Estimates, from a fitted model

# ML-estimated static dielectric constant; ML-estimated temperature of fusion [K]; ML-estimated optical dielectric constant; ML-estimated volume per atom [Å³]; ML-estimated modulus of rigidity [GPa]
KZnP3O9 is 5.6, 1082, 2.35, 14.37, 24.1
Y2Se3WO12 is 15.2, 1155, 4.16, 13.27, 33.7
PbTi0.4Hf0.6O3 is 277, 1557, 5.7, 13.58, 47.3
RbRe2Cl9 is 5.3, 564, 3.80, 26.6, 7.0
RbTa0.8Nb0.001O3.199 is 13.8, 1255, 3.10, 17.14, 23.6
Sr4YB3O10 is 10.5, 1825, 2.97, 13.62, 40.4
GeTeO4 is 11.1, 1050, 3.85, 14.07, 27.0
Al2NiS4 (Fd-3m, No. 227) is 10.5, 1473, 6.3, 17.73, 35.7
BaAs4W3O16 is 18.9, 1074, 4.29, 14.43, 28.9
Ca4Cr3O10Y is 15.0, 2170, 4.31, 12.10, 74
PtSeO4 (Cmcm) is 7.8, 881, 5.2, 13.23, 29.1
Rb2CeBr6O18 (P21/c, No. 14) is 7.7, 580, 3.25, 16.82, 11.5
ClF5 (Cmc21) is 4.07, 161, 2.34, 15.03, 5.1
Rb4FePO6 is 8.4, 1128, 2.76, 18.18, 16.2
AgBiSCrO8 is 20.6, 866, 4.68, 13.30, 23.7
Sr2NdNbO6 is 30.7, 2518, 4.29, 14.60, 63
PbMn0.4Sn0.6O3 is 153, 1470, 6.5, 12.93, 58
Sr2Nb2Se7 is 24.7, 1328, 9.1, 25.7, 18.9
Ca4GdV2Bi3O15 is 17.1, 1440, 4.17, 14.98, 31.9
SrZrSi3O9 is 8.0, 1899, 2.80, 13.52, 56
SmSnTaO6 is 21.7, 2149, 4.23, 12.97, 79
Ca4YRh3O10 is 14.4, 1927, 5.6, 11.99, 61
Ba2PrTaO6 is 40.3, 2586, 4.36, 15.84, 56
Ca4GdGa3O10 is 12.7, 1922, 3.40, 13.79, 47.4